Note: every value here is a machine-learned estimate of the named method's result; none was calculated or measured. Some random noise has been added.

As for ZrO2(210) (polar orthorhombic hafnia structure) covered first with 0.47 ML of C and then with Au(001) (remark: not checked against measurements), the separation energy per unit area (after relaxation, impurity kept on the side that minimizes the energy) with ML-predicted r2SCAN comes out at 0.0 J/m².
The segregation energy obtained with ML-predicted r2SCAN for one W atom in an interstitial position at the SiGe(110) face beneath a layer of Y3Si5 (remark: an idealized interface) is about -2.18 eV.
With exchange and correlation described by ML-predicted r2SCAN, the segregation energy per dopant atom for Mo at an interstitial site at the interface of La on Ge(001) (remark: an idealized interface) is -2.5 eV.
Q: What is the ML-predicted HSE06 binding energy (separated minus paired, all defects neutral) for the nearest-neighbour configuration of interstitial Ru and In occupying one Si site in Si (Fd-3m)? A: 1.2 eV.
ML-predicted HSE06 | a vacancy whose nearest neighbours include two C and two Sb in silicon | total binding energy (energy released on assembling the neutral cluster from isolated neutral defects) | 4.3 eV
System: monolayer MoSe2 with a single vanadium adatom sitting right next to Ag on the Mo sublattice; functional: ML-predicted HSE06; binding energy (neutral pair relative to its separate neutral parts, positive if bound): 3.1 eV.
The ML-predicted r2SCAN number for the interfacial work of separation of the Cu(111)/RuO2(110) (rutile structure) interface after the addition of 11.5 C atoms per square nanometre (remark: not checked against measurements) is about 0.5 J/m².
In this work, the binding energy (energy released when two neutral defects form a neutral pair) for the Ga monovacancy and the Sc_Ga substitutional defect on neighbouring sites in Ga2O3 at the ML-predicted HSE06 level is 0.01 eV.
The entry for Ge (Fd-3m) containing a single Zn interstitial attached to the vacancy-centred AsV cluster (remark: all defects neutral) records the ML-predicted HSE06 stepwise interstitial binding energy as 4.5 eV.
With the ML-predicted HSE06 functional, the binding energy (energy released when two neutral defects form a neutral pair) for a defect pair in zircon, ZrSiO4 with one C atom in place of a host Zr atom next to interstitial Ag works out to 3.15 eV.
